A fitted model's guesses for real and hypothetical materials (not calculations).

ML-DFT-r2SCAN gives Li5Th2Si3Sb10Ir (I-4m2) a Debye temperature θD of 258 K.
ML-DFT-r2SCAN predicts that BaAl2InGe (I4mm, #107) has a Debye temperature θD of 262 K.
ML-DFT-r2SCAN predicts that Ba2Li4Ga3Sn (P-4m2, #115) has a Debye temperature θD of 241 K.
ML-DFT-r2SCAN gives Ca2ZnTeO6 (I-4, #82) a Debye temperature θD of 452 K.
ML-DFT-r2SCAN gives Ca2IrPtMg (Imm2, #44) a Debye temperature θD of 262 K.
ML-DFT-r2SCAN gives Tm4RhAg (F-43m, #216) a Debye temperature θD of 199 K.
ML-r2SCAN+rVV10 gives S22Sn10Br2F4 (P-1) a Debye temperature θD of 204 K.
ML-r2SCAN+rVV10 gives Rb2YScTe4 (P2/m, #10) a Debye temperature θD of 203 K.